Rough figures, taken from calculations and perturbed at random.

For a rhombohedral RbErS₂(0001)/rhombohedral Bi₂Se₃(0001) stack (remark: 4f levels left out), the approximate r2SCAN+rVV10 with HSE06 band edges conduction band offset (film relative to the substrate) is 3.92 eV.
For Pn-3m SiC2N4(111) on P63/mmc GaS(0001), approximate r2SCAN+rVV10 with HSE06 band edges gives the conduction band offset (film relative to the substrate) as about 3.05 eV.
The table lists the approximate r2SCAN+rVV10 with HSE06 band edges conduction band offset (film relative to the substrate) for a cubic Ge(110)/rhombohedral AlF₃(101̄4) stack as about -2.22 eV.
Q: What is the approximate r2SCAN+rVV10 with HSE06 band edges conduction band offset (film relative to the substrate) for a HfO₂(110) [Pca2₁]/monoclinic La₂SiO₅(101̄) stack? A: about -0.83 eV.
The conduction band offset (film relative to the substrate) for P63/mmc Na3P(0001) on R-3m TlBiS2(0001), according to approximate r2SCAN+rVV10 with HSE06 band edges, is 1.38 eV.
Property: conduction band offset (film relative to the substrate); system: Fd-3m MgSc2S4(110) on Pn-3m Cu2O(110); approximate r2SCAN+rVV10 with HSE06 band edges value: about -0.3 eV.
